# Surrogate-model predictions for materials that may not exist (not calculations)

Calculations on a (11-23)-oriented surface of ErHS [No. 187] (from the bulk band edges) with ML-HSE06 hybrid DFT (remark: 4f levels left out) yield an E_vac − E_VBM of 4.97 eV. With ML-r2SCAN+rVV10, we obtain for monolayer Sb2Te3 on Zn(0001) an unrelaxed W_sep of 0.49 J/m2.